About these data: all values are estimated by a machine-learned model of the named method and are neither calculated nor measured. Some random noise has been added.

Entry for a single AlSb3V defect in diamond-cubic Ge (Fd-3m): ML-estimated HSE06 hybrid DFT full dissociation energy (cost of separating the cluster into a vacancy and individual dopants, all neutral) = 5.1 eV.
ML-estimated HSE06 hybrid DFT puts the capture energy (drop in energy on adding one neutral interstitial to the neutral cluster) for an extra F atom between lattice sites bound to a dopant-vacancy complex of composition NV in diamond-cubic Ge (Fd-3m) at 2.4 eV.
For the binding energy (positive if they attract) (between neutral defects) for Zr on Ge's site next to interstitial O in zinc-blende SiGe (F-43m, an ordered alloy), the ML-estimated HSE06 hybrid DFT value is about 2.2 eV.
We consider the (Mo_i + Fe_i) complex in silicon, for which the ML-estimated HSE06 hybrid DFT association energy (energy released on pairing) for neutral defects is 0.8 eV.
ML-estimated HSE06 hybrid DFT binding energy (positive if they attract) (between neutral defects) for the Li$_{\mathrm{i}}$–S$_{\mathrm{i}}$ pair in diamond cubic silicon: 0.9 eV.
With the ML-estimated HSE06 hybrid DFT functional, the pairing energy for neutral defects (energy cost of separating the pair) for Ge on Si's site next to Zr on Si's site in diamond cubic Si (Fd-3m) works out to 0.2 eV.
Turning to diamond-cubic Ge (Fd-3m) containing the Fe_i defect attached to the Te4V cluster (remark: all defects neutral), the ML-estimated HSE06 hybrid DFT interstitial trapping energy amounts to 1.39 eV.
In the ML-estimated HSE06 hybrid DFT description of a complex of a substitutional tantalum atom and a hafnium interstitial in Si, the binding energy (positive if they attract) (between neutral defects) is 1.8 eV.
As for the Naᵢ–Nbᵢ complex in diamond cubic Si (Fd3̄m), the binding energy (positive if they attract) (between neutral defects) with ML-estimated HSE06 hybrid DFT comes out at 0.83 eV.
Result for diamond-cubic Ge containing the Cl interstitial attached to the vacancy-dopant cluster Ga2V, ML-estimated HSE06 hybrid DFT level, sequential binding energy (energy with which the preformed neutral cluster holds one further neutral interstitial): 3.98 eV.
Question: For Sc on Ge's site next to Sc on Si's site in zinc-blende SiGe (F-43m, an ordered alloy), what is the binding energy (positive if they attract) (between neutral defects) in ML-estimated HSE06 hybrid DFT? Answer: 2.3 eV.
The ML-estimated HSE06 hybrid DFT value of the binding energy (positive if they attract) (between neutral defects) for phosphorus substituting for germanium adjacent to palladium at an interstitial site in zinc-blende Si0.5Ge0.5 (F-43m, no. 216, atomically ordered alloy) is about 0.6 eV.
Entry for the vacancy-centred CAl3V cluster in diamond-cubic Ge (Fd-3m): ML-estimated HSE06 hybrid DFT cluster binding energy (isolated neutral vacancy and dopants minus the neutral cluster) = about 1.3 eV.
The predicted complex binding energy (> 0 is attractive) for neutral defects for Ni on Ge's site next to Zn on Ge's site in diamond-cubic Ge (Fd-3m), using ML-estimated HSE06 hybrid DFT, is -0.13 eV.
Checked the ML-estimated HSE06 hybrid DFT interstitial trapping energy (energy before capture minus energy after, neutral charge states throughout) for a single Mn interstitial added to a vacancy whose nearest neighbours include one Te in diamond-cubic Ge (Fd-3m) and got about 3.5 eV.
[ML-estimated HSE06 hybrid DFT] The binding energy of the complex for neutral pair from neutral constituents (positive = bound) for a Sc–O defect pair (Sc<sub>i</sub>–O<sub>i</sub>) in zinc-blende Si<sub>0.5</sub>Ge<sub>0.5</sub> (alloy with ordered site occupancy) is 1.3 eV.
